# Approximate values from a learned model

With ML-r2SCAN+rVV10, we obtain for triclinic Au$_{14}$Cs$_3$ [P$\bar{1}$] a volume of 25 Å³ per atom.